glassy SiTeSe (atomic ratio Si:Te:Se = 24:17:59) was studied in an ML model of a learned potential, where its density equals 3.64 g/cc.
glassy B28.8Sc9.8Al7.9O21.4N32.1 was studied in ML-r2SCAN with HSE06's shift (remark: a learned potential made the glass; this method failed a lab check), where its estimated E_g (Tauc) equals 4.16 eV.
Within ML-r2SCAN+rVV10, Ba4Ge3S2N12 in P-1, no. 2 is found to have a m_h of 4.2 m0.
N on O's site in Na2Ga2O(BO3)2 in P1 was studied in ML-r2SCAN with HSE06 band edges (remark: further charges may be stable), where its acceptor ionization energy (0/−1) equals 3.20 eV.
amorphous Fe92Ca4B4 was studied in ML-DFT (r2SCAN) (remark: a learned potential made the glass), where its density equals 7.09 g/cc.
Within ML-hybrid DFT (HSE06), substitutional titanium on the tantalum site in lanthanum orthotantalate (LaTaO4) in P21/c, no. 14 (remark: further charges may be stable) is found to have an acceptor ionization energy (0/−1) of 0.96 eV.
Within ML-hybrid DFT (HSE06), LaCoAu3 in P4bm, no. 100 is found to have an estimated electronic band gap of 0.00 eV.
Within an ML model of a dielectric-dependent hybrid with spin–orbit coupling, a BaTi0.5Hf0.5O3/BaSn0.5Hf0.5O3 heterostructure, strained to BaSnO3 (001) (remark: this method failed a lab check) is found to have a valence-band offset (first layer minus the second layer) of 0.47 eV.
the crystalline NbPt/a-ZrO2 interface, with 4.5 interfacial O atoms per nm² was studied in ML-DFT (r2SCAN) (remark: a learned potential made the glass; this method failed a lab check), where its eWF equals 4.25 eV.
Within ML-DFT (r2SCAN), the (001) facet of NaBi2Te4 in P2/m, no. 10 is found to have a surface energy per unit area of 0.16 J/m2.
Within ML-DFT (r2SCAN), VMoPt14 in P4/mmm is found to have a Drude plasma energy ħΩ_p of 4.35 eV.
glassy Ti19.7Hf10.2Nb3O67.2 was studied in ML-r2SCAN+rVV10 (remark: a learned potential made the glass), where its elastic modulus equals 127 GPa.
Zr2V27Ga9Rh in R-3m, no. 166 was studied in ML-DFT-PBEsol, where its electrical resistivity at 300 K equals 201 μΩ-cm.
Within ML-DFT (r2SCAN), the (10-17) facet of cobalt titanium trioxide (CoTiO3) in R3c, no. 161 is found to have an E_ads of OH (r2SCAN) of -0.11 eV.
Within ML-r2SCAN+U, WCu3Mn4O12 in Im-3 is found to have an E_f of -1.66 eV atom⁻¹.
Within ML-r2SCAN+rVV10, C26H16Cl8Sb2 in P-1 is found to have a m_h of 3.5 m0.
Ti5Sb3P in P63/mcm, no. 193 was studied in ML-PBEsol with spin–orbit coupling, where its electrical resistivity at 300 K equals 86 μΩ-cm.
Within ML-DFT (r2SCAN), the NbSi3/a-ZrO2 interface, with 4.5 interfacial O atoms per nm² (remark: a learned potential made the glass; this method failed a lab check) is found to have an eWF of 3.91 eV.
glassy Mg32.6Si12.7O48.1N6.6 was studied in an ML model of a learned potential, where its density equals 2.85 g/cc.
Within ML-DFT (r2SCAN), Pb2Sc2Te3O2S2 in P2/m, no. 10 is found to have an isotopically pure average lattice thermal conductivity at 300 K (r2SCAN, BTE) of 1.59 W m-1 K-1.
Zr6AlAs2 in P-62m, no. 189 was studied in ML-DFT (r2SCAN), where its E_f equals -0.83 eV atom⁻¹.
YPd3 in contact with O-terminated diamond(110) was studied in ML-r2SCAN with HSE06 band edges (remark: this method failed a lab check), where its n-type barrier height equals 3.46 eV.
Within ML-HSE06 with spin–orbit coupling, a Ga0.8125In0.1875As/In0.5625Al0.125Ga0.3125As heterostructure, strained to InP (001) (remark: this method failed a lab check) is found to have a valence-band offset (first layer minus the second layer) of 0.17 eV.
The (010) facet of NiFe5B16N16S6 in C2, no. 5 was studied in ML-DFT (r2SCAN), where its surface energy per unit area equals 1.39 J/m2.
Zn and Ag on each other's sites in Ag4ZnP12 in P21 (charge: 0) was studied in ML-r2SCAN+rVV10, where its site-exchange energy for two neighboring atoms equals 0.29 eV.
Within ML-r2SCAN and HSE06, Tb3CuO6 in P-1 is found to have a total (electronic + ionic) dielectric constant of 15.0.
The (101) facet of Hf9BIr3Ru in I4/mmm, no. 139 was studied in ML-RPBE, where its E_ad of H using RPBE equals -0.94 eV.
Y2Mn2O5 in P-3m1 was studied in ML-hybrid DFT (HSE06), where its estimated electronic band gap equals 3.12 eV.
Within ML-r2SCAN+rVV10, ordered ZnTe0.5S0.5 in Pmn21, no. 31 is found to have an E_f of -0.71 eV atom⁻¹.
The (0001) facet of RuZn2 in P63/mmc, no. 194 was studied in ML-DFT (r2SCAN), where its vacuum work function equals 4.46 eV.
Within ML-r2SCAN+U, NaCoCrF6 in P-31c, no. 163 is found to have an estimated electronic band gap of 3.68 eV.
Ce3Th4Bi2O17 in Cm, no. 8 was studied in ML-r2SCAN+rVV10, where its E_f equals -3.44 eV atom⁻¹.